Surrogate-model predictions

β-Ga2O3, complex of one Zn atom in place of a host Ga atom and Ta substituting for Ga at nearest-neighbour separation / surrogate HSE06 / binding energy (positive if they attract) (Fermi level at mid-gap): 1.03 eV
m-HfO2, substitutional W on the Hf site and a single Ta atom replacing Hf side by side / ML-HSE06 / pair binding energy (Ta_Hf(+1) + W_Hf(+2) → Ta_Hf–W_Hf(+3)): -0.27 eV
wurtzite GaN, complex of Sn substituting for Ga and a N interstitial / ML-HSE06 / neutral complex dissociation energy: 1.28 eV
α-quartz SiO2, first-neighbour pair formed by the Cd_Si substitutional defect and the Cu interstitial / estimated HSE06 / defect-pair binding energy for Cd_Si(0) + Cu_i(+1) → Cd_Si–Cu_i(+1): 3.07 eV
4H-SiC, extra Cl atom between lattice sites paired with interstitial C at nearest-neighbour distance / surrogate HSE06 / neutral binding energy: 3.08 eV
wurtzite AlN (P63mc), nearest-neighbour pair of substitutional C on the Al site and interstitial C / ML-estimated HSE06 / defect-pair binding energy for C_Al(+1) + C_i(-2) → C_Al–C_i(-1): 4.89 eV